Surrogate-model predictions

zircon-type HfSiO4, substitutional Mg on the Si site in the first coordination shell of H at an interstitial site
functional: ML-predicted HSE06
Fermi-level-dependent binding energy at mid-gap: 1.52 eV

HfZrO4 (Pc), Y_Hf-Cu_i complex, an ordered alloy
functional: ML-predicted HSE06
binding energy (positive if they attract) (between neutral defects): 4.65 eV

3C-SiC, nearest-neighbor pair of Se on the Si site and N in place of one C atom
functional: ML-estimated HSE06
charge-conserving binding energy for N_C(+1) + Se_Si(+1) → N_C–Se_Si(+2): -0.35 eV

monoclinic ZrO2 (P21/c), N on O's site next to Zn on Zr's site
functional: ML-estimated HSE06
energy lowering upon pairing, N_O(+4) + Zn_Zr(-1) → N_O–Zn_Zr(+3): 3.43 eV

bixbyite In2O3, Zn on In's site next to interstitial Co
functional: ML-predicted HSE06
binding energy at E_F = the conduction band's bottom: 0.87 eV

litharge-type SnO, nearest-neighbour pair of substitutional Y on the Sn site and a single Li interstitial
functional: surrogate HSE06
binding energy, neutral complex from neutral partners: -0.26 eV

wurtzite ZnO (P63mc), empty O lattice site in the first coordination shell of a single Cr interstitial
functional: ML-HSE06
equilibrium binding energy at mid-gap: 0.06 eV

cubic Sc2O3 (Ia-3), Ag on Sc's site next to Zr on Sc's site
functional: estimated HSE06
binding energy of the pair in charge state +1: 0.19 eV

tetragonal SrTiO3 (I4/mcm), In_Sr-Re_Sr complex
functional: ML-predicted HSE06
binding energy for E_F pinned at mid-gap: 0.05 eV

wurtzite AlN, Si on the Al sublattice directly beside one Fe atom in place of a host Al atom
functional: ML-HSE06
binding energy (positive if they attract) (Fe_Al(0) + Si_Al(+1) → Fe_Al–Si_Al(+1)): 0.04 eV

wurtzite GaN (P63mc), nearest-neighbor pair of a Zn_Ga substitution and Ti substituting for Ga
functional: ML-HSE06
binding energy of the complex formed via Ti_Ga(+1) + Zn_Ga(-1) → Ti_Ga–Zn_Ga(0): 0.62 eV

CuAu-type InGaAs2, substitutional Si on the As sublattice next to Ti replacing a Ga atom, an ordered alloy
functional: ML-estimated HSE06
pair binding energy at total charge 0: 0.45 eV

monoclinic Ga2O3, vacancy of Ga next to interstitial Be
functional: surrogate HSE06
fixed-charge binding energy for v_Ga(0) + Be_i(+2) → v_Ga–Be_i(+2): 2.05 eV

zircon, ZrSiO4, N_O substitutional defect and substitutional Na on the Si site on neighbouring sites
functional: estimated HSE06
binding energy (positive if they attract) (between neutral defects): 3.21 eV

monoclinic HfO2, complex of B on the Hf site and a Cr_i interstitial
functional: ML-HSE06
fixed-charge binding energy for B_Hf(-1) + Cr_i(-1) → B_Hf–Cr_i(-2): 1.71 eV

alpha-quartz SiO2, nearest-neighbour configuration of an interstitial Na atom and Be occupying one Si site
functional: ML-estimated HSE06
binding energy of the complex formed via Be_Si(0) + Na_i(+1) → Be_Si–Na_i(+1): 0.67 eV

bulk 2H-MoS2, first-neighbour pair formed by one Cr atom in an interstitial position and an interstitial Cr atom
functional: ML-estimated HSE06
fixed-charge binding energy for Cr_i(+1) + Cr_i(+1) → Cr_i–Cr_i(+2): 0.43 eV

α-Al2O3 (R-3c), nearest-neighbour pair of an interstitial F atom and interstitial Cr
functional: ML-HSE06
charge-conserving binding energy for Cr_i(-1) + F_i(-1) → Cr_i–F_i(-2): 0.1 eV

diamond (C), extra O atom between lattice sites adjacent to Al on the C sublattice
functional: surrogate HSE06
fixed-charge binding energy for Al_C(-1) + O_i(0) → Al_C–O_i(-1): 0.91 eV

bixbyite Y2O3, O on Y's site next to Ta on Y's site
functional: ML-estimated HSE06
binding energy for E_F pinned at mid-gap: 1.25 eV

rutile SnO2, complex of N in place of one O atom and a F atom at an interstitial site
functional: surrogate HSE06
E_B (neutral): 0.53 eV

InGaZnO4 (P2/m), Ga_O-Hf_In complex, an ordered alloy
functional: estimated HSE06
binding energy with pair and constituents neutral: 1.16 eV

zinc-blende InP (F-43m), Se_P-Mn_i pair
functional: surrogate HSE06
binding energy, neutral complex from neutral partners: 0.04 eV

cuprite (Cu2O), nearest-neighbour configuration of interstitial Cr and one Re atom in place of a host Cu atom
functional: ML-HSE06
binding energy (Fermi level at the valence band's top): -1.45 eV